NaCoRhF6 (space group P312) / ML-r2SCAN+U and HSE06 / largest longitudinal e 0.0 C/m²